Al0.625Ga0.375As0.125Sb0.875/Al0.875Ga0.125As0.1875Sb0.8125 on GaSb(001) was studied in ML-HSE06 + spin-orbit coupling (remark: this method failed a lab check), where its VBO (Al0.625Ga0.375As0.125Sb0.875 − Al0.875Ga0.125As0.1875Sb0.8125) equals 0.14 eV.

Within ML-HSE06 + spin-orbit coupling, the In0.625Al0.375As0.8125Sb0.1875/In0.875Ga0.125As0.4375P0.5625 interface, pseudomorphic on InP(001) (remark: this method failed a lab check) is found to have a VBO (In0.625Al0.375As0.8125Sb0.1875 − In0.875Ga0.125As0.4375P0.5625) of 0.34 eV.

Within ML-HSE06 + spin-orbit coupling, the InxGa1−xAs (x = 0.125)/InxAl1−xAs (x = 0.6875) interface, pseudomorphic on InP(001) (remark: this method failed a lab check) is found to have a VBO (In0.125Ga0.875As − In0.6875Al0.3125As) of 0.24 eV.

ZnTe/GaAs0.875Sb0.125 on InP(001) was studied in ML-HSE06 + spin-orbit coupling (remark: this method failed a lab check), where its VBO (ZnTe − GaAs0.875Sb0.125) equals -0.18 eV.

the MgxZn1−xO (x = 0.1875)/InxAl1−xN (x = 0.0625) interface, pseudomorphic on AlN(0001) was studied in ML-HSE06 + spin-orbit coupling (remark: this method failed a lab check), where its VBO (Mg0.1875Zn0.8125O − In0.0625Al0.9375N) equals 0.63 eV.

Within ML-HSE06 + spin-orbit coupling, In0.0625Al0.6875Ga0.25As/Si0.125Ge0.875 on GaAs(001) (remark: this method failed a lab check) is found to have a VBO (In0.0625Al0.6875Ga0.25As − Si0.125Ge0.875) of -0.88 eV.

Al0.125Ga0.875P/In0.1875Al0.8125P on GaAs(110) was studied in ML-HSE06 + spin-orbit coupling (remark: this method failed a lab check), where its VBO (Al0.125Ga0.875P − In0.1875Al0.8125P) equals 0.45 eV.

In0.3125Ga0.6875As/In0.125Al0.3125Ga0.5625As0.8125P0.1875 on AlAs(001) was studied in ML-HSE06 + spin-orbit coupling (remark: this method failed a lab check), where its VBO (In0.3125Ga0.6875As − In0.125Al0.3125Ga0.5625As0.8125P0.1875) equals 0.34 eV.

Within ML-HSE06 + spin-orbit coupling, the ZnxCd1−xSe (x = 0.1875)/Al0.6875Ga0.3125As0.5Sb0.5 interface, pseudomorphic on InP(001) (remark: this method failed a lab check) is found to have a VBO (Zn0.1875Cd0.8125Se − Al0.6875Ga0.3125As0.5Sb0.5) of -0.97 eV.

Within ML-HSE06 + spin-orbit coupling, the In0.625Ga0.375As0.0625P0.9375/GaAs interface, pseudomorphic on GaAs(001) (remark: this method failed a lab check) is found to have a VBO (In0.625Ga0.375As0.0625P0.9375 − GaAs) of -0.36 eV.

Al0.625Ga0.375As0.5P0.375Sb0.125/AlAs on GaSb(110) was studied in ML-HSE06 + spin-orbit coupling (remark: this method failed a lab check), where its VBO (Al0.625Ga0.375As0.5P0.375Sb0.125 − AlAs) equals 0.27 eV.

ZnSe/Zn0.375Cd0.625S on GaAs(001) was studied in ML-HSE06 + spin-orbit coupling (remark: this method failed a lab check), where its VBO (ZnSe − Zn0.375Cd0.625S) equals 0.63 eV.